Machine-learning estimates, not calculations

ML-estimated r2SCAN+rVV10 run on C2/m Ta2Te3(20-1) on a P6_3/mmc AuSn(10-11) substrate finished: work of separation = 0.7 J/m²
ML-estimated r2SCAN+rVV10 run on Im-3m Li(110) on a Pmmn Cu3Al(001) substrate finished: work of separation = 2 J/m²
ML-estimated r2SCAN+rVV10 run on P4/nmm HfSiS(001) on a Pm-3n Nb3Te(100) substrate finished: work of separation = 1.6 J/m²
ML-estimated r2SCAN+rVV10 run on I4/mcm Co2B(110) on a Pm-3m HoHg(110) substrate finished: work of separation = 3.4 J/m²
ML-estimated r2SCAN+rVV10 run on I4/mcm TiSb2(101) on a Fddd TiSi2(010) substrate finished: work of separation = 2 J/m²
ML-estimated r2SCAN+rVV10 run on C2/m CuAl(10-1) on a P4/mbm Nb3B2(100) substrate finished: work of separation = 3.8 J/m²
ML-estimated r2SCAN+rVV10 run on I4/mmm NbPd3(001) on a Pm-3m Cu3Au(100) substrate finished: work of separation = 4.7 J/m²
ML-estimated r2SCAN+rVV10 run on P4/mmm TaRu(101) on a P6_3/mmc Ta4AlC3(0001) substrate finished: work of separation = 4.9 J/m²
ML-estimated r2SCAN+rVV10 run on I4/m Ta4N5(001) on a P-4m2 HgCdTe2(001) [zincblende (100)] substrate (remark: this method failed a lab check: work of separation) finished: work of separation = 1.1 J/m²
ML-estimated r2SCAN+rVV10 run on I4_1/amd Sn(110) on a R3c LiNbO3(11-20) substrate (remark: this method failed a lab check: work of separation) finished: work of separation = 0.4 J/m²
ML-estimated r2SCAN+rVV10 run on Pm-3m PdCu3(110) on Cmcm ZrGe2(001) finished: work of separation = 2.8 J/m²
ML-estimated r2SCAN+rVV10 run on Pa-3 RuSe2(100) on a Fm-3m CrN(100) substrate finished: work of separation = 1 J/m²
ML-estimated r2SCAN+rVV10 run on Im-3m Mo(100) on a P6_3/mcm Ta5N6(0001) substrate finished: work of separation = 2.8 J/m²
ML-estimated r2SCAN+rVV10 run on P6_3/mmc V2AlC(0001) on a Fm-3m LaH2(111) substrate finished: work of separation = 2.3 J/m²
ML-estimated r2SCAN+rVV10 run on Fm-3m CoSi2(110) on a Fd-3m LaRu2(100) substrate finished: work of separation = 3.5 J/m²
ML-estimated r2SCAN+rVV10 run on BeO(11−20) (wurtzite type)–CuPd(110) interface (remark: this method failed a lab check: a work of adhesion's change between two substrates) finished: work of separation = 0.9 J/m²